All values below are estimates from a machine-learned model of what the named method would give, not calculations or measurements. Some random noise has been added.

Within the ML-r2SCAN approximation, the segregation energy (negative when the best interface site is more stable than a site inside the semiconductor) for Be at a site normally held by Si located at the SiGe(001)/Sc3Si5 boundary (remark: an idealized interface) takes the value -1.4 eV.
The ML-HSE06 number for the binding energy of a defect pair in monoclinic HfO2 with one B atom in place of a host Hf atom next to S substituting for O (remark: all defects neutral) is 1.9 eV.
In this work, the interfacial segregation energy (energy at the preferred interface site, taking the semiconductor interior as zero) for an interstitial C atom at the interface of Ge(110) with an overlayer of IrGe (remark: an idealized interface) at the ML-r2SCAN level is about -2.1 eV.
Question: For a single Ga atom replacing Si at the interface of Si(110) with an overlayer of Ga (remark: an idealized interface), what is the segregation energy per atom (most stable interface position minus a position inside the semiconductor) in ML-r2SCAN? Answer: about -1.01 eV.
For reference, the ML-r2SCAN interfacial work of separation for rhombohedral oxyfluoride-type YOF(0001) coated with CuAu(101), with S impurities at 1.1e15 cm⁻² at the boundary (remark: not checked against measurements) is 0.1 J/m2.
As for an overlayer of Rh(001) on delafossite-type PtCoO2(01-12) with Mn impurities at 1.3e15 cm⁻² at the buried interface (remark: not checked against measurements), the relaxed work of adhesion with ML-r2SCAN comes out at about 3.35 J/m2.
In the case of a defect pair in zinc-blende BAs with the Ti interstitial next to a single Fe interstitial, the pair stabilization energy (energy saved by combining two neutral defects into a neutral complex) from ML-HSE06 is about 1.7 eV.
For the complex formed when the Fe interstitial joins the vacancy-dopant cluster TeV in Ge (Fd-3m) (remark: all defects neutral), we find the ML-HSE06 interstitial-to-cluster binding energy to be 3.1 eV.
We report the ML-r2SCAN dopant segregation energy (best interface site relative to the semiconductor interior, negative if the interface is preferred) for Eu on SiGe(001) with the Ta_i defect at the interface (remark: an idealized interface) as about -3.1 eV.
The ML-HSE06 result for the binding energy of the added interstitial of a single Li interstitial trapped by a complex of one vacancy and two Te on adjoining lattice sites in Ge (remark: all defects neutral) is 1.49 eV.
ML-r2SCAN | the Al-on-Si substitution at the interface that Si(111) forms with NbPt2 (remark: an idealized interface) | segregation energy | -1.81 eV
ML-r2SCAN interface segregation energy (lowest-energy interface site minus semiconductor bulk site) for Zn on the Ge sublattice at the interface of Ge(001) with an overlayer of Ta (remark: an idealized interface): -0.9 eV.
